These calculated values have been blurred a little, so none is exact

3C-SiC (F-43m), C on Si's site next to a vacancy of Si by approximate HSE06 (remark: C_Si–v_Si(+1) can rearrange into a lower defect; C_Si–v_Si can rearrange into a lower defect) -> transition level below conduction band (+1/0) 2.2 eV
hexagonal gallium nitride, pair made of carbon incorporated on the gallium sublattice and a gallium vacancy (C(Ga)–V(Ga)) by approximate HSE06 -> transition level below conduction band (0/-1) 1.47 eV
diamond cubic silicon, pair made of a substitutional selenium atom and interstitial chlorine (Se(Si)–Clᵢ) by approximate HSE06 -> transition level below conduction band (+1/0) -0.03 eV
rocksalt magnesium oxide, pair made of aluminum incorporated on the magnesium sublattice and titanium incorporated on the magnesium sublattice (Al(Mg)–Ti(Mg)) by approximate HSE06 -> transition level below conduction band (+3/+2) 3.37 eV
HZO (HfZrO₄) (Pc, No. 7), zirconium vacancy (V(Zr)), an ordered alloy by approximate HSE06 (remark: the host may rearrange around v_Zr(-1); v_Zr can rearrange into a lower defect) -> transition level below conduction band (-1/-2) 3.16 eV